Estimated by a model fitted to DFT

4H-carborundum in P63mc, No. 186, interstitial hydrogen neighboring substitutional zinc on the silicon site by ML-predicted HSE (remark: shallow levels aren't counted) => transition level below conduction band (0/-1) 2.73 eV
monoclinic HfO2 in P21/c, Ta on Hf's site next to interstitial Cu by ML-predicted HSE (remark: shallow levels aren't counted) => transition level below conduction band (+3/+2) 3.6 eV